Estimated by a model fitted to DFT

| Crystal | Functional | Remark | Ideal work of separation (W$_{sep}$) [J/m2] |
|---|---|---|---|
| SiO$_{2}$(001) [I$\bar{4}$2d]/OsP$_{2}$(010) [Pnnm] | surrogate r²SCAN+rVV10 | - | 1.67 |
| GdSb(100) [Fm$\bar{3}$m]/MoSi$_{2}$(001) [I4/mmm] | surrogate r²SCAN+rVV10 | - | 1.86 |
| YbIn(110) [Pm$\bar{3}$m]/HgCdTe$_{2}$(112) [P$\bar{4}$m2] [zincblende (110)] | surrogate r²SCAN+rVV10 | this method failed a lab check: work of separation | 1.3 |
| GeO$_{2}$(10$\bar{1}$1) [P3$_{1}$21]/MgWO$_{4}$(010) [P2/c] | surrogate r²SCAN+rVV10 | - | 0.8 |
| YNi$_{2}$(111) [Fd$\bar{3}$m]/FeGa$_{3}$(111) [P4$_{2}$/mnm] | surrogate r²SCAN+rVV10 | this method failed a lab check: work of separation | 3.52 |
| W$_{5}$Si$_{3}$(101) [I4/mcm]/Zn$_{2}$PN$_{3}$(100) [Cmc2$_{1}$] | surrogate r²SCAN+rVV10 | this method failed a lab check: work of separation | 2.19 |
| PtCoO$_{2}$(0001) [R$\bar{3}$m]/NbO(110) [Pm$\bar{3}$m] | surrogate r²SCAN+rVV10 | - | 4.67 |
| FeAl$_{3}$Si$_{2}$(001) [Pbcn]/ZnAl$_{2}$Te$_{4}$(100) [I$\bar{4}$] | surrogate r²SCAN+rVV10 | this method failed a lab check: work of separation | 1.11 |